Estimates for ideal, clean interfaces

{"formula": "Pm-3m LaCd(110) on P-43m Cu3VSe4(110)", "xc": "ML-r²SCAN+rVV10", "remark": "this method failed a lab check: work of separation", "interfacial work of separation [J/m2]": 1.6}